These calculated values have been blurred a little, so none is exact.

In approximate r²SCAN with HSE06 band edges, the electron barrier associated with Gd5Si3 in contact with α-Ga2O3(0001) (remark: this method failed its lab check; 4f levels left out) is about 0.20 eV.
For the electron barrier for a-Tm0.8Ta0.2O1.7 on MoS2 monolayer (remark: a learned potential made the glass; this method failed its lab check; 4f levels left out), the approximate r²SCAN with hybrid band edges value is 2.7 eV.
Result for the AlB2-type YSi2(10-10)/rock-salt NdN(100) contact (remark: this method failed a lab check: a barrier's change between two metals on one substrate; 4f levels left out), approximate r²SCAN+rVV10 with HSE06 band edges level, electron barrier: -0.26 eV.
System: Hf2Si on GaN(10-10) (remark: this method failed its lab check); functional: approximate r²SCAN with HSE06 band edges; electron barrier: 0.22 eV.
[approximate r²SCAN+rVV10 with HSE06 band edges] The electron barrier for Al(001) on CaCO3(10−14) (calcite type) is 2.4 eV.
With the approximate r²SCAN+rVV10 with HSE06 band edges functional, the electron barrier for the Mg(10-10)–MoTe2 monolayer interface (remark: this method failed a lab check: a barrier's change between two contacts, against spectra) works out to about 0.61 eV.
In the approximate r²SCAN+rVV10 with HSE06 band edges description of Fm-3m NdSb(100) on Fd-3m Si(111) (remark: this method failed a lab check: a barrier's change between two metals on one substrate; 4f levels left out), the electron barrier is -0.34 eV.
Using approximate r²SCAN with HSE06 band edges, we find that the electron barrier for La2Sn5 in contact with α-Ga2O3(0001) (remark: this method failed its lab check) is about 0.61 eV.
We consider the tetragonal TiAl(110)/orthorhombic La2TiO5(010) contact (remark: this method failed a lab check: a barrier's change between two metals on one substrate), for which the approximate r²SCAN+rVV10 with HSE06 band edges electron barrier is about 0.98 eV.
Approximate r²SCAN with HSE06 band edges puts the electron barrier for NiGa in contact with GaN(10-10) (remark: this method failed its lab check) at about 0.85 eV.
Evaluating the electron barrier for In(101) on Sr-terminated SrZrO3(101) (orthorhombic perovskite type) with approximate r²SCAN+rVV10 with HSE06 band edges gives 1.64 eV.
